ML-r2SCAN meta-GGA predicts that Au4Rh2Ga3 (P1) has an estimated E_g of 0.00 eV.